Rough figures, taken from calculations and perturbed at random

approximate r2SCAN gives vacancy-mediated In_Y (V_Y partner), q = -3 in YOF in R-3m (rhombohedral) a diffusion barrier (within the (0 0 1) plane) of 2.82 eV.